Properties predicted by machine learning for possibly hypothetical materials:

Mg2CdZn2S5 in I-4m2, neutral S vacancy, S-rich
functional: ML-HSE
formation enthalpy: 3.25 eV